Approximate values: calculated results with some random noise added.

Approximate HSE06 puts the pairing energy (neutral pair from neutral constituents, energy cost of separating the pair) for N on O's site next to Sr on La's site in rhombohedral LaAlO3 (R-3c) at about 1.30 eV.
The predicted pairing energy (neutral pair from neutral constituents, energy cost of separating the pair) for a defect pair of sulfur at the oxygen position and lutetium at the hafnium position in monoclinic HfO2 (P2_1/c) (remark: a level of Lu_Hf–S_O may be missing), using approximate HSE06, is 1.52 eV.
For a defect pair of a missing tungsten atom and molybdenum at the tungsten position in 2H-WSe2 (P6_3/mmc), approximate HSE06 gives the pairing energy (neutral pair from neutral constituents, energy cost of separating the pair) as about 0.7 eV.
Property: pairing energy (neutral pair from neutral constituents, energy cost of separating the pair); system: Cd on In's site next to P on In's site in zinc-blende InP (F-43m); approximate HSE06 value: about 1.58 eV.
For a defect pair of phosphorus at the silicon position and arsenic at the silicon position in 4H-SiC (P6_3mc), the approximate HSE06 pairing energy (neutral pair from neutral constituents, energy cost of separating the pair) is about 0.30 eV.
In the approximate HSE06 description of a defect pair of nitrogen at the sulfur position and chlorine at the sulfur position in 2H-MoS2, the pairing energy (neutral pair from neutral constituents, energy cost of separating the pair) is about 0.98 eV.
